Machine-learning estimates, not calculations

Within ML-predicted r2SCAN+rVV10, Pm-3m YPd3(111) on P2/c NiWO4(120) (remark: this method failed a lab check: work of separation) is found to have a work of separation of 1.63 J m-2.

Within ML-predicted r2SCAN+rVV10, rhombohedral NiS (02-21) grown on B3 BeTe (110) (remark: this method failed a lab check: work of separation) is found to have a work of separation of 0.68 J m-2.

Within ML-predicted r2SCAN+rVV10, cubic K2O (110) grown on cubic Mg2Si (110) is found to have a work of separation of 1.45 J m-2.

Within ML-predicted r2SCAN+rVV10, orthorhombic ZrGe2 (010) grown on cubic Rb2Se (110) (remark: this method failed a lab check: work of separation) is found to have a work of separation of 0.74 J m-2.

Within ML-predicted r2SCAN+rVV10, body-centered cubic Nb (110) grown on B2 TbZn (100) is found to have a work of separation of 3.31 J m-2.

Within ML-predicted r2SCAN+rVV10, cubic HfRu (111) grown on tetragonal K2PdCl4 (111) (remark: this method failed a lab check: work of separation) is found to have a work of separation of 2.06 J m-2.

Within ML-predicted r2SCAN+rVV10, cubic TiIr3 (100) grown on cubic Nb3Sn (100) is found to have a work of separation of 5.36 J m-2.

Within ML-predicted r2SCAN+rVV10, cubic YMg (100) grown on rhombohedral TlBiS2 (01-12) (remark: this method failed a lab check: work of separation) is found to have a work of separation of 3.12 J m-2.

hexagonal MoSe2 (0001) grown on rhombohedral La4Ti3O12 (0001) was studied in ML-predicted r2SCAN+rVV10, where its work of separation equals 0.45 J m-2.

Within ML-predicted r2SCAN+rVV10, cubic Nb3Sn (100) grown on hexagonal close-packed Os (10-11) is found to have a work of separation of 5.19 J m-2.

hexagonal Be (10-11) grown on WC-type ZrTe (10-11) was studied in ML-predicted r2SCAN+rVV10, where its work of separation equals 2.29 J m-2.

orthorhombic FeAl6 (111) grown on fcc Cu (111) was studied in ML-predicted r2SCAN+rVV10, where its work of separation equals 2.94 J m-2.

Within ML-predicted r2SCAN+rVV10, hexagonal PdTe (10-10) grown on cubic ZrO2 (110) (remark: this method failed a lab check: work of separation) is found to have a work of separation of 0.44 J m-2.

R3m NiS(11-20) on Pm-3m TiIr3(111) was studied in ML-predicted r2SCAN+rVV10, where its work of separation equals 2.78 J m-2.

cubic YZn (100) grown on trigonal Pr2O2S (01-11) was studied in ML-predicted r2SCAN+rVV10 (remark: this method failed a lab check: work of separation), where its work of separation equals 1.36 J m-2.

the Zr (0001)/LaGaO3 (120) (orthorhombic perovskite type) interface was studied in ML-predicted r2SCAN+rVV10 (remark: this method failed a lab check: a work of adhesion's change between two substrates), where its work of separation equals 2.94 J m-2.

Within ML-predicted r2SCAN+rVV10, hexagonal TaB2 (0001) grown on TiSi2 (001) [Fddd] is found to have a work of separation of 4.9 J m-2.

Within ML-predicted r2SCAN+rVV10, tetragonal Ca4As2O (101) grown on orthorhombic GeS (100) is found to have a work of separation of 0.86 J m-2.

Fm-3m La(111) on R-3m Bi2Se3(0001) was studied in ML-predicted r2SCAN+rVV10 (remark: this method failed a lab check: work of separation), where its work of separation equals 2.08 J m-2.

Within ML-predicted r2SCAN+rVV10, cubic LaNi2 (111) grown on tetragonal Hf3Te2 (001) is found to have a work of separation of 1.15 J m-2.

monoclinic As2Te3 (201) grown on tetragonal SnO2 (100) was studied in ML-predicted r2SCAN+rVV10, where its work of separation equals 0.32 J m-2.

Within ML-predicted r2SCAN+rVV10, cubic BaNbO3 (100) grown on hexagonal NiSb (10-11) is found to have a work of separation of 2.2 J m-2.

the AgMg (110)/GeO2 (100) (rutile structure) interface was studied in ML-predicted r2SCAN+rVV10 (remark: this method failed a lab check: a work of adhesion's change between two substrates), where its work of separation equals 1.4 J m-2.

P4/mbm Mo3B2(201) on Pm-3m SrMg(100) was studied in ML-predicted r2SCAN+rVV10, where its work of separation equals 2.43 J m-2.